Machine-learning estimates, not calculations

With ML-r2SCAN+rVV10, we obtain for K(111) on Ni(111) a work of separation of 1.28 J/m².
Calculations on C2/m TiO(20-1) on P63/m Nb3S4(10-10) with ML-r2SCAN+rVV10 yield a work of separation of 1.5 J/m².
With ML-r2SCAN+rVV10, we obtain for CaZnF4(112) on RbErO2(10-14) a work of separation of 1.06 J/m².
With ML-r2SCAN+rVV10, we obtain for Im-3m Ta(111) on P63/mmc Co(0001) a work of separation of 4.22 J/m².
Calculations on Pm-3m TmTl(110) on Fm-3m Rh(111) with ML-r2SCAN+rVV10 yield a work of separation of 3.85 J/m².
With ML-r2SCAN+rVV10, we obtain for Ti3AlC2(0001) on NbC(100) a work of separation of 3.88 J/m².
Calculations on TaNi2(110) on VB2(10-11) with ML-r2SCAN+rVV10 yield a work of separation of 4.24 J/m².
With ML-r2SCAN+rVV10, we obtain for Ba3SnO(110) on Au(111) a work of separation of 1.31 J/m².
Calculations on Ta5Ge3(110) on Zn(10-10) with ML-r2SCAN+rVV10 yield a work of separation of 3.19 J/m².
Calculations on P42/mnm MoO2(101) on P21/m ZrS3(001) with ML-r2SCAN+rVV10 (remark: this method failed a lab check: work of separation) yield a work of separation of 0.7 J/m².
Calculations on W2C(101) on MgI2(0001) with ML-r2SCAN+rVV10 (remark: this method failed a lab check: work of separation) yield a work of separation of 0.56 J/m².
Calculations on Pnma HfSi(210) on Fm-3m ZrN(100) with ML-r2SCAN+rVV10 yield a work of separation of 1.73 J/m².
Calculations on P-3m1 CaZn2P2(0001) on Immm Sr2PdO3(001) with ML-r2SCAN+rVV10 yield a work of separation of 0.97 J/m².
Calculations on TaC(100) on Nb4N5(100) with ML-r2SCAN+rVV10 yield a work of separation of 1.97 J/m².
With ML-r2SCAN+rVV10, we obtain for Fd-3m YNi2(111) on P-6m2 WC(10-11) a work of separation of 3.54 J/m².
Calculations on BaSb2O6(10-12) on CaCN2(01-12) with ML-r2SCAN+rVV10 yield a work of separation of 0.97 J/m².
With ML-r2SCAN+rVV10, we obtain for hexagonal Co(10-11) on MnPt(101) a work of separation of 4.06 J/m².
With ML-r2SCAN+rVV10, we obtain for MgPd(100) on LaGa2(10-11) a work of separation of 2.72 J/m².
Calculations on R-3m Y2C(0001) on I4/m Hf5Te4(110) with ML-r2SCAN+rVV10 yield a work of separation of 1.57 J/m².
With ML-r2SCAN+rVV10, we obtain for Bi(0001) in contact with MgCO3(10−14) (remark: this method failed a lab check: a work of adhesion's change between two substrates) a work of separation of 0.26 J/m².
With ML-r2SCAN+rVV10, we obtain for Ti(0001) in contact with tungsten carbide-structured TaN(10−10) (remark: this method has passed no lab check, and failed one on pairs that react) a work of separation of 4.51 J/m².
Calculations on Ta2C(10-10) on Ti3Al(10-10) with ML-r2SCAN+rVV10 yield a work of separation of 5.81 J/m².
Calculations on BaZnO2(01-12) on Ba2PbO4(001) with ML-r2SCAN+rVV10 yield a work of separation of 1 J/m².
Calculations on Sc(0001) in contact with B-terminated ScB2(0001) with ML-r2SCAN+rVV10 (remark: this method has passed no lab check, and failed one on pairs that react) yield a work of separation of 7.32 J/m².